formula	space group	case	theory	remark	result
crystalline TcZr in contact with HfO2, with 2 O/nm² at the interface	-	-	ML-r2SCAN	a learned potential made the glass; this method failed a lab check	effective work function 3.73 eV
SrOs4B4	P42/n	(110) surface	ML-r2SCAN	-	work function 2.66 eV